Machine-learning estimates, not calculations

Pbam Ca2SnO4(010) on Pnma GdGaO3(001)
functional: ML-estimated r2SCAN+rVV10
work of separation: 2.5 J/m²

NiSb2(010) deposited on SrPd2(100)
functional: ML-estimated r2SCAN+rVV10
work of separation: 1.97 J/m²

Ti(0001) deposited on CaTi2O4(001)
functional: ML-estimated r2SCAN+rVV10
work of separation: 3.14 J/m²

Al(111) deposited on TaN(11-20) (P-62m)
functional: ML-estimated r2SCAN+rVV10
work of separation: 2.03 J/m²

Rh(111)/TiSi2(001) (C49 structure)
functional: ML-estimated r2SCAN+rVV10
remark: this method has passed no lab check, and failed one on pairs that react
work of separation: 4.92 J/m²

Ti3Ge(101) deposited on Ti5Te4(100)
functional: ML-estimated r2SCAN+rVV10
work of separation: 1.77 J/m²

Pmmn RuB2(001) on Cmcm ZrSi2(001)
functional: ML-estimated r2SCAN+rVV10
work of separation: 3.62 J/m²

Fm-3m InTe(110) on I-42d CuPN2(101)
functional: ML-estimated r2SCAN+rVV10
remark: this method failed a lab check: work of separation
work of separation: 1.44 J/m²